Values estimated by a neural network for possibly hypothetical materials (not calculations)

Within ML-r2SCAN, Tb2MgGe2 (P4/mbm, tetragonal) is found to have an elastic stiffness C33 of 144 GPa.
Within ML-r2SCAN, SrMgRh2Ga (I-4m2, tetragonal) is found to have an elastic stiffness C33 of 119 GPa.
La6RhZn2 (P-62m, hexagonal) was studied in ML-r2SCAN, where its elastic stiffness C33 equals 56 GPa.
Within ML-r2SCAN+rVV10, Sr3OPo2 (P-6, hexagonal) is found to have an elastic stiffness C33 of 71 GPa.
AgMn(CN)3 (R-3, rhombohedral) was studied in ML-r2SCAN, where its elastic stiffness C33 equals 84 GPa.
Within ML-r2SCAN, LaCr2As2 (I4/mmm) is found to have an elastic stiffness C33 of 111 GPa.
Within ML-r2SCAN+rVV10, C12H9I2N3Pb (Cc, monoclinic) is found to have an elastic stiffness C33 of 16 GPa.
Within ML-r2SCAN+U, V2S(SiS4) (I41/amd, tetragonal) is found to have an elastic stiffness C33 of 102 GPa.
Within ML-r2SCAN, MgAl (R-3m, rhombohedral) is found to have an elastic stiffness C33 of 107 GPa.
Cu72PbSi23 (P-6m2, hexagonal) was studied in ML-r2SCAN, where its elastic stiffness C33 equals 246 GPa.
La17Ir2Pd9 (I4/m, tetragonal) was studied in ML-r2SCAN, where its elastic stiffness C33 equals 70 GPa.
Within ML-r2SCAN+U, Y2Mn2O5 (Cm, monoclinic) is found to have an elastic stiffness C33 of 198 GPa.
Zr5ZnPb3 (P63/mcm, hexagonal) was studied in ML-r2SCAN, where its elastic stiffness C33 equals 202 GPa.
Within ML-r2SCAN, Ca2IrPtCu3Ge2 (Amm2, orthorhombic) is found to have an elastic stiffness C33 of 158 GPa.
Zr5Al5Fe2Mo2 (P4/mnc, tetragonal) was studied in ML-r2SCAN, where its elastic stiffness C33 equals 199 GPa.
Within ML-r2SCAN, ZrRhP (P63/mmc, hexagonal) is found to have an elastic stiffness C33 of 256 GPa.
NaO2 (Pnnm) was studied in ML-r2SCAN, where its elastic stiffness C33 equals 57 GPa.
Within ML-r2SCAN, La3GeInS7 (P63, hexagonal) is found to have an elastic stiffness C33 of 81 GPa.
Within ML-r2SCAN+U, Mg3V2Ni5Ag2O14 (P42/mmc, tetragonal) is found to have an elastic stiffness C33 of 233 GPa.
Within ML-r2SCAN, LaNb2AsP (P4/nmm) is found to have an elastic stiffness C33 of 187 GPa.
ZrMnGe2O6 (R3) was studied in ML-r2SCAN+U, where its elastic stiffness C33 equals 90 GPa.
Within ML-r2SCAN, MgNb5Rh6 (P2/m, monoclinic) is found to have an elastic stiffness C33 of 304 GPa.
Within ML-r2SCAN, MgTiZn2 (P4/mmm, tetragonal) is found to have an elastic stiffness C33 of 116 GPa.
Ni6CuIn (P4/mmm) was studied in ML-r2SCAN, where its elastic stiffness C33 equals 242 GPa.